Task: estimate the ML-r2SCAN result for a CdHf/amorphous zirconia gate stack (remark: a learned potential made the glass; this method failed a lab check).
Answer: effective work function 3.68 eV

Q: What does ML-r2SCAN give for Fr2KMg3H9 (P-3m1, No. 164)?
A: The mean lattice thermal conductivity with one isotope of each element at 300 K by the Boltzmann equation in r2SCAN is 4.3 W/(m K).

Q: What does ML-r2SCAN+rVV10 with HSE06 band edges give for the rhombohedral RbErS2 (10-14)/tetragonal barium titanate (110) heterointerface (remark: 4f levels left out)?
A: The valence offset (film less substrate) is 2.13 eV.

Task: estimate the ML-r2SCAN with HSE06's shift result for a-SiAlSrTaOx (Si:Al:Sr:Ta = 70:21:5:4) (remark: a learned potential made the glass; this method failed a lab check).
Answer: estimated Tauc gap 6.19 eV

Task: estimate the ML-r2SCAN result for MgP2N4 (Cc, No. 9).
Answer: mean electron mass 0.81 electron masses

Task: estimate the ML-r2SCAN result for a (0 0 1) slab of MgZnAs6 (P4/mmm, No. 123).
Answer: work function 4.74 eV

Task: estimate the ML-r2SCAN+rVV10 result for amorphous tellurium hafnium oxide (Te0.89Hf0.11O2) (remark: a learned potential made the glass).
Answer: formation energy -1.37 eV/atom

Task: estimate the ML-r2SCAN result for the (Ta_Mn + Mn_Ta) defect complex in Ta4Mn (I4/m, No. 87) (charge: 0).
Answer: energy to exchange two nearby atoms 0.51 eV

Q: What does ML-HSE06 + SOC give for the junction between AlGaSb (Al content 62.5%) and In0.4375Al0.5625As0.25Sb0.75 (substrate: InAs0.625Sb0.375(001)) (remark: this method failed a lab check)?
A: The electron barrier from the first layer into the second is -0.26 eV.

Task: estimate the ML-r2SCAN result for a-SiO2/(Na,Nb)Ox/a-HfO2 (interlayer with Na:Nb = 50:50 and 3.6×10¹⁴ cations cm⁻²) (remark: a learned potential made the glass; this method failed a lab check; the HfO2 is largely crystalline).
Answer: threshold shift -1.029 V

Task: estimate the ML-r2SCAN+rVV10 result for C17H12BrLiN2O (P-1).
Answer: hole mass 8.0 m_e

Q: What does ML-r2SCAN+rVV10 give for Li3As2Br9 (Cm)?
A: The hole mass is 1.70 m_e.

Q: What does ML-r2SCAN+rVV10 give for orthorhombic Y3TaO7 (010)/rhombohedral molybdenum disulfide (0001) (remark: this method failed a lab check)?
A: The work of separation is 0.40 J/m².

Q: What does ML-r2SCAN give for HoCr2S4 (Imma, No. 74)?
A: The plasma frequency is 1.47 eV.

Q: What does ML-r2SCAN+rVV10 give for P4/nmm InBi(001) on Aea2 Si2CN4(100) (remark: this method failed a lab check)?
A: The work of separation is 0.40 J/m².

Q: What does ML-r2SCAN give for amorphous Mo90Mg10 oxynitride with 22% N (remark: a learned potential made the glass)?
A: The static dielectric constant is 17.2.

Q: What does ML-r2SCAN give for a dilute Ag solute in Sn (I41/amd)?
A: The heat of solution from its element is 0.42 eV.

Task: estimate the ML-HSE06 result for Ba2CuP (P63/mmc).
Answer: estimated band gap 0.10 eV

Q: What does ML-r2SCAN with HSE06 band edges give for a P atom occupying a S lattice site (PS) in IrSiS (P2_1/c, No. 14) (remark: further charges may be stable)?
A: The transition level above valence band (0/-1) is 0.14 eV.

Q: What does ML-r2SCAN and r2SCAN+rVV10 give for Ba2Ca2Sb2O (I4/mmm)?
A: The electronic permittivity is 8.1.

Q: What does ML-r2SCAN give for a-Co–Mg–Si–N (68 at.% Co, 8 at.% Mg, 10 at.% Si and 14 at.% N) (remark: a learned potential made the glass)?
A: The formation energy is -0.01 eV/atom.

Q: What does ML-r2SCAN give for Zr2Ga2S6BrCl (P-1, No. 2)?
A: The bulk modulus is 18.6 GPa.

Task: estimate the ML-r2SCAN+rVV10 result for bilayer niobium (remark: this method failed a lab check).
Answer: work of separation 0.402 J/m²

Task: estimate the ML-HSE06 + SOC result for the junction between Hg0.0625Cd0.75Mg0.1875Se0.3125Te0.6875 and CdMgTe (Cd content 75%) (substrate: MgSe0.1875Te0.8125(110)) (remark: this method failed a lab check).
Answer: hole barrier from the first layer into the second -0.14 eV